Task: estimate the ML-RPBE result for the (110) surface of Ca6CuTlN2 [P4/mmm].
Answer: RPBE-calculated adsorption energy E_ads for CO -1.25 eV

Task: estimate the ML model of the study of adsorption in HSE06+D4 (starting from r²SCAN's structures) result for the tetragonal Cd2 P2 Sr1(103) surface [I4/mmm].
Answer: energy of adsorption of OH from the D4-corrected HSE06 hybrid functional -0.25 eV

Task: estimate the ML-DFT (r2SCAN) result for the tetragonal C24 Hf5 Sn16 Zr35(101) surface [I-42m].
Answer: adsorption energy E_ads of H at the r2SCAN level -1.05 eV

Task: estimate the ML-RPBE result for the (110) surface of SrCo2SbN [Cmcm].
Answer: RPBE-calculated adsorption energy E_ads for CO -1.62 eV

Q: What does an ML model of the study of adsorption in HSE06+D4 (starting from r²SCAN's structures) give for the orthorhombic Pm3 Sb5(110) surface [Cmcm]?
A: The energy of adsorption of CO from the D4-corrected HSE06 hybrid functional is -0.71 eV.

Task: estimate the ML model of the study of adsorption in HSE06+D4 (starting from r²SCAN+rVV10's structures) result for the orthorhombic Cu1 Mn1 P1(111) surface [Pnma].
Answer: S adsorption energy (HSE06+D4) -1.11 eV

Q: What does ML-RPBE give for the (100) surface of HfO2 [Pbcn]?
A: The RPBE-calculated adsorption energy E_ads for COOH is 0.53 eV.

Task: estimate the ML model of the study of adsorption in HSE06 (starting from r²SCAN's structures) result for the orthorhombic Ir5 Ru1(201) surface [Cmmm].
Answer: E_ads of NH3 (HSE06) -1.22 eV

Q: What does an ML model of the study of adsorption in HSE06 (starting from r²SCAN's structures) give for the cubic Co1 Pd1 Ru2(110) surface [Fm-3m]?
A: The DFT-HSE06 adsorption energy of atomic hydrogen is -0.66 eV.

Task: estimate the ML-DFT (r2SCAN) result for the tetragonal Ag4 Ga2 Sr1(103) surface [I4/mmm].
Answer: r2SCAN Ead(OH) -1.27 eV

Task: estimate the ML-RPBE result for the hexagonal Ca9 In2 Mg6 Pt6(10-10) surface [P-62m].
Answer: RPBE ΔE_ads(*N) -0.25 eV

Q: What does ML-RPBE give for the (01-12) surface of Zn3Sn2IrPd3 [P-3m1]?
A: The RPBE ΔE_ads(*S) is -0.84 eV.